Approximate values from a learned model for materials that may not exist (not first-principles results).

When SrRh2O6 [P-31m] (at 300 K) is calculated with ML-r²SCAN, the isotopically pure lattice thermal conductivity is 6.7 W/(m K). When Fr3Cs2Al5Po10 [C2/c] (temperature: 300) is calculated with ML-r2SCAN+rVV10, the mean lattice thermal conductivity with one isotope of each element at 300 K by the Boltzmann equation in r2SCAN is 0.240 W/(m K). When CdAlSbS [R3m] (300 K) is calculated with ML-r2SCAN+rVV10, the isotopically pure lattice thermal conductivity is 10.2 W/(m K). When KCoPO4·H2O [Pc] (at 300 K) is calculated with ML-r2SCAN+U, the isotopically pure lattice thermal conductivity is 1.64 W/(m K).